These calculated values have been blurred a little, so none is exact

We ran approximate HSE06 on the first-neighbour pair formed by one S atom in place of a host O atom and S occupying one O site in monoclinic HfO2 (remark: a level of S_O–S_O may be missing) and found that its 0/-1 transition level relative to the CBM (downward) is 0.16 eV.